titanium containing dissolved selenium at 750 kelvin / ML-DFT (r2SCAN) / intergranular segregation free energy: -0.58 eV
cobalt containing dissolved hafnium at 700 kelvin / ML-DFT (r2SCAN) / intergranular segregation free energy: -0.76 eV
copper containing dissolved yttrium at 850 kelvin / ML-DFT (r2SCAN) / intergranular segregation free energy: -1.40 eV
copper containing dissolved hydrogen at 700 kelvin / ML-DFT (r2SCAN) / intergranular segregation free energy: -0.20 eV
silver containing dissolved bromine at 450 kelvin / ML-DFT (r2SCAN) / intergranular segregation free energy: -0.57 eV
Sn in Al at 400 K / ML-DFT (r2SCAN) / intergranular segregation free energy: -0.67 eV
ruthenium containing dissolved iodine at 400 kelvin / ML-DFT (r2SCAN) / intergranular segregation free energy: -1.48 eV
gold containing dissolved gallium at 500 kelvin / ML-DFT (r2SCAN) / intergranular segregation free energy: -0.29 eV
rhodium containing dissolved phosphorus at 900 kelvin / ML-DFT (r2SCAN) / intergranular segregation free energy: -1.44 eV
tungsten containing dissolved scandium at 850 kelvin / ML-DFT (r2SCAN) / intergranular segregation free energy: -0.69 eV
tantalum containing dissolved antimony at 800 kelvin / ML-DFT (r2SCAN) / intergranular segregation free energy: -0.69 eV
aluminum containing dissolved nitrogen at 500 kelvin / ML-DFT (r2SCAN) / intergranular segregation free energy: -0.37 eV
nickel containing dissolved thallium at 600 kelvin / ML-DFT (r2SCAN) / intergranular segregation free energy: -0.98 eV
silver containing dissolved bismuth at 650 kelvin / ML-DFT (r2SCAN) / intergranular segregation free energy: -0.32 eV
cobalt containing dissolved nitrogen at 600 kelvin / ML-DFT (r2SCAN) / intergranular segregation free energy: -0.63 eV
O solute in hcp Co at 900 K / ML-DFT (r2SCAN) / intergranular segregation free energy: -0.84 eV